Formula & Symmetry & Case & Method & Remark & Result \\
\hline
glassy Ga–Si–Se (13 at.% Ga, 26 at.% Si and 61 at.% Se) & - & - & an ML model of a learned potential & - & density 3.54 g/cm³ \\
GaGe$_2$O$_4$ & Amm2, no. 38 & - & ML-DFT (r2SCAN) & - & predicted band gap 2.35 eV \\
ErBe$_{13}$ & Fm$\bar{3}$c, no. 226 & - & ML-DFT (r2SCAN) & - & resistivity at 300 K 12.6 μΩ cm \\
InPd$_5$Ca$_2$ & I4/mmm, no. 139 & - & ML-DFT (r2SCAN) & - & shear modulus 40.7 GPa \\
RbIn(SO$_4$)$_2$ & F$\bar{4}$3m, no. 216 & - & ML-r2SCAN+rVV10 & - & predicted band gap 4.41 eV \\
glassy ZrHfBaO$_x$ (Zr:Hf:Ba = 54:39:7) & - & - & ML-r2SCAN+rVV10 & a learned potential made the glass & density 6.95 g/cm³ \\
AcCu$_3$Ir$_2$ & Cmmm, no. 65 & - & ML-DFT (r2SCAN) & - & predicted band gap 0.00 eV \\
film of Cu(100) on SrS(100), fit 2 & - & - & ML-r2SCAN+rVV10 & this method failed a lab check & work of separation 0.91 J/m² \\
MgZnO (Mg content 37.5%)/InGaN (In content 25%) heterojunction (substrate: Al$_{0.25}$Ga$_{0.75}$N(10$\bar{1}$0)) & - & - & ML-HSE06 with spin–orbit coupling & this method failed a lab check & hole barrier from the first layer into the second -0.54 eV \\
Ba$_3$Dy$_2$Ag$_2$O$_5$Te$_2$ & Cmc2$_1$, no. 36 & (010) face & ML-r2SCAN+rVV10 & - & surface energy 0.79 J/m2 \\
amorphous Ti oxynitride with 30% N & - & - & ML-r2SCAN+rVV10 & a learned potential made the glass & density 4.14 g/cm³ \\
SrMgPdAu & Fm-3m & - & ML-DFT (r2SCAN) & - & shear modulus 17.4 GPa \\
amorphous Ni36Hf33Ti24Ta7 oxide & - & - & ML-r2SCAN+rVV10 & a learned potential made the glass & Young's modulus 126 GPa \\
Yb$_3$Ge$_5$/O-terminated diamond(001) Schottky contact & - & - & ML-DFT (r2SCAN) & - & interface energy -3.71 J/m² \\
Mg4In15Ga & P212121 & - & ML-DFT (r2SCAN) & - & bulk modulus 43.2 GPa \\
thallium indium disulfide (TlInS$_2$) & I4/mcm, no. 140 & - & ML-DFT (r2SCAN) & - & electronic permittivity by r2SCAN 7.28 \\